Estimates for ideal, clean interfaces

Pm-3m BaMoO3(111)/I4_1/amd Sn(100)
functional: surrogate r2SCAN+rVV10
work of interfacial separation: 2.2 J/m2

Pbam Y4C5(100) on P63/mmc AlTi4N3(0001)
functional: surrogate r2SCAN+rVV10
work of interfacial separation: 2.5 J/m2

film of Zr(0001) on ZrO2-terminated BaZrO3(001) (cubic perovskite type)
functional: surrogate r2SCAN+rVV10
remark: this method failed a lab check: a work of adhesion's change between two substrates
work of separation (WoS): 1.9 J/m2

P-3m1 Hf2N2S(01-11)/R-3 ZnSnF6(01-12)
functional: surrogate r2SCAN+rVV10
work of interfacial separation: 0.7 J/m2

P4/mmm FeNi(001)/I4_1/a BaWO4(001)
functional: surrogate r2SCAN+rVV10
remark: this method failed a lab check: work of separation
work of interfacial separation: 1.1 J/m2

Bi(0001) on PbO(001) (litharge structure)
functional: surrogate r2SCAN+rVV10
remark: this method failed a lab check: a work of adhesion's change between two substrates
work of separation (WoS): 0.3 J/m2

R-3m RbSmS2(10-14)/Pnma SnSe(100)
functional: surrogate r2SCAN+rVV10
work of interfacial separation: 0.5 J/m2

Fm-3m Cu(100)/Fd-3m LaRh2(110)
functional: surrogate r2SCAN+rVV10
work of interfacial separation: 3.1 J/m2